Machine-learning estimates, not calculations

We ran ML-estimated HSE06 on an extra, interstitial hydrogen atom paired with a hydrogen atom at an interstitial site in MgO (Fm-3m) (remark: shallow levels aren't counted) and found that its energy of the 0/-2 transition above the valence band top is 5.98 eV.

We ran ML-estimated HSE06 on I on O's site next to P on Si's site in alpha-quartz SiO2 (P3221) (remark: shallow levels aren't counted) and found that its position of the +2/0 level above the VBM is 3.94 eV.

We ran ML-estimated HSE06 on one C atom in an interstitial position adjacent to F at an interstitial site in rutile GeO2 (remark: shallow levels aren't counted) and found that its +1/0 ionization level above the VBM is 2.67 eV.

When substitutional P on the O site next to one Al atom in place of a host Hf atom in polar orthorhombic HfO2 is calculated with ML-predicted HSE06 (remark: shallow levels aren't counted), the +6/+4 thermodynamic level (from VBM) is 1.44 eV.

We ran ML-estimated HSE06 on a vacancy of S next to interstitial N in bulk 2H-MoS2 (remark: shallow levels aren't counted) and found that its 0/-1 ionization level above the VBM is 0.65 eV.

When a nearest-neighbor pair of substitutional Ta on the Zr sublattice and a Mo atom occupying a Zr site in monoclinic ZrO2 is calculated with ML-HSE06 (remark: shallow levels aren't counted), the location of ε(0/-1) above the valence band edge is 4.69 eV.

When one Si atom in place of a host C atom directly beside a vacancy left by a missing Si atom in 4H-SiC (P63mc) is calculated with ML-predicted HSE06 (remark: shallow levels aren't counted), the energy of the 0/-1 transition above the valence band top is 1.48 eV.

We ran ML-predicted HSE06 on an Y_Al substitution beside substitutional tantalum on the aluminum sublattice in wurtzite AlN (remark: shallow levels aren't counted) and found that its -1/-2 charge-state transition energy above the VBM is 5.47 eV.